Surrogate-model predictions

We ran ML-predicted r2SCAN+rVV10 on tetragonal Pt$_2$Si (112) covered by rhombohedral Bi$_4$Se$_3$ (0001) and found that its work of separation is 1.08 J/m^2.
We ran ML-predicted r2SCAN+rVV10 on the Ni (111)/HfSi (210) interface (remark: this method has passed no lab check, and failed one on pairs that react) and found that its work of separation is 3.97 J/m^2.
We ran ML-predicted r2SCAN+rVV10 on tetragonal SrHBr (001) covered by cubic CdS (100) and found that its work of separation is 0.53 J/m^2.
When hexagonal AlTi$_4$N$_3$ (0001) covered by orthorhombic SrSn (001) is calculated with ML-predicted r2SCAN+rVV10, the work of separation is 2.13 J/m^2.
When tetragonal CdSnAs$_2$ (110) covered by orthorhombic YSi (010) is calculated with ML-predicted r2SCAN+rVV10 (remark: this method failed a lab check: work of separation), the work of separation is 1.58 J/m^2.
We ran ML-predicted r2SCAN+rVV10 on tetragonal Ba$_2$ZrS$_4$ (001) covered by tetragonal Sr$_4$As$_2$O (001) and found that its work of separation is 1.14 J/m^2.
When I-42m Cu2ZnGeSe4(001) on Fd-3m ZnAl2O4(100) is calculated with ML-predicted r2SCAN+rVV10, the work of separation is 1.24 J/m^2.
We ran ML-predicted r2SCAN+rVV10 on P63/mcm Ti5Si3(10-10) on P4/nmm WO3(001) (remark: this method failed a lab check: work of separation) and found that its work of separation is 2.61 J/m^2.
When orthorhombic Ni$_2$Ge (100) covered by cubic Pt (110) is calculated with ML-predicted r2SCAN+rVV10, the work of separation is 4.24 J/m^2.
We ran ML-predicted r2SCAN+rVV10 on hexagonal HfB$_2$ (11-20) covered by hexagonal Tb (10-10) and found that its work of separation is 4.11 J/m^2.
We ran ML-predicted r2SCAN+rVV10 on P3121 IrGe4(10-10) on Fm-3m Cu(100) and found that its work of separation is 2.44 J/m^2.
We ran ML-predicted r2SCAN+rVV10 on cubic CdTe (110) covered by tetragonal Ca$_4$As$_2$O (103) and found that its work of separation is 0.82 J/m^2.
We ran ML-predicted r2SCAN+rVV10 on tetragonal AgGaTe$_2$ (101) covered by cubic HfC (100) (remark: this method failed a lab check: work of separation) and found that its work of separation is 0.78 J/m^2.
When tetragonal BaTiO$_3$ (100) covered by hexagonal NbAu$_2$ (10-10) is calculated with ML-predicted r2SCAN+rVV10 (remark: this method failed a lab check: work of separation), the work of separation is 3.27 J/m^2.
We ran ML-predicted r2SCAN+rVV10 on cubic NaH (100) covered by TiSi$_2$ (111) (Fddd) (remark: this method failed a lab check: work of separation) and found that its work of separation is 0.51 J/m^2.
When the Be (0001)/Ta$_2$Si (112) interface is calculated with ML-predicted r2SCAN+rVV10 (remark: this method has passed no lab check, and failed one on pairs that react), the work of separation is 3.35 J/m^2.
When cubic K$_2$PdCl$_6$ (100) covered by cubic TiRu (100) is calculated with ML-predicted r2SCAN+rVV10 (remark: this method failed a lab check: work of separation), the work of separation is 1.19 J/m^2.
When tetragonal Zr$_5$Te$_4$ (110) covered by cubic Nb$_3$Sn (100) is calculated with ML-predicted r2SCAN+rVV10, the work of separation is 1.77 J/m^2.
When cubic OsSi (110) covered by orthorhombic AlTaO$_4$ (010) is calculated with ML-predicted r2SCAN+rVV10, the work of separation is 1.48 J/m^2.
We ran ML-predicted r2SCAN+rVV10 on P-4m2 AlInAs2(100) [zincblende (110)] on R-3m NaHF2(01-12) and found that its work of separation is 0.7 J/m^2.
When hexagonal BaAgSb (10-10) covered by HfO$_2$ (100) (Pca2$_1$) is calculated with ML-predicted r2SCAN+rVV10, the work of separation is 0.63 J/m^2.
When orthorhombic NiGe (011) covered by hexagonal Ti$_2$GaN (0001) is calculated with ML-predicted r2SCAN+rVV10, the work of separation is 3.79 J/m^2.
We ran ML-predicted r2SCAN+rVV10 on cubic Co$_2$MnAl (111) covered by cubic Pd (100) and found that its work of separation is 4.73 J/m^2.
We ran ML-predicted r2SCAN+rVV10 on orthorhombic ZnCl$_2$ (010) covered by monoclinic Ni$_3$Sn$_4$ (001) (remark: this method failed a lab check: work of separation) and found that its work of separation is 0.74 J/m^2.
We ran ML-predicted r2SCAN+rVV10 on tetragonal Ta$_3$B$_2$ (110) covered by rhombohedral Y$_2$C (0001) and found that its work of separation is 3.32 J/m^2.
We ran ML-predicted r2SCAN+rVV10 on monoclinic In$_2$Ge$_2$O$_7$ (110) covered by cubic BaO (100) and found that its work of separation is 1.19 J/m^2.
We ran ML-predicted r2SCAN+rVV10 on the Cd (0001)/RuO$_2$ (100) interface (remark: this method has passed no lab check, and failed one on pairs that react) and found that its work of separation is 1.14 J/m^2.
We ran ML-predicted r2SCAN+rVV10 on cubic RbCaF$_3$ (110) covered by tetragonal HfSiS (001) (remark: this method failed a lab check: work of separation) and found that its work of separation is 0.62 J/m^2.
When the Mo (110)/MoSi-terminated Mo$_3$Si (001) interface is calculated with ML-predicted r2SCAN+rVV10 (remark: this method has passed no lab check, and failed one on pairs that react), the work of separation is 4.85 J/m^2.
We ran ML-predicted r2SCAN+rVV10 on the Ba (110)/CeO$_2$ (111) interface (remark: this method failed a lab check: a work of adhesion's change between two substrates) and found that its work of separation is 2.04 J/m^2.
We ran ML-predicted r2SCAN+rVV10 on Fm-3m NbN(100) on P4/nmm InBi(001) and found that its work of separation is 0.9 J/m^2.
We ran ML-predicted r2SCAN+rVV10 on tetragonal BaTiO$_3$ (100) covered by rhombohedral Y$_6$WO$_{12}$ (10-11) and found that its work of separation is 2.08 J/m^2.